- Ca2CuGe3 (P6/mmm): ML-DFT (r2SCAN) least unscreened plasma energy over polarisations 2.6 eV
- Ga8Ni14Pd2N7O (Pm): ML-DFT (r2SCAN) reflectance (dip in reflectance) 39 %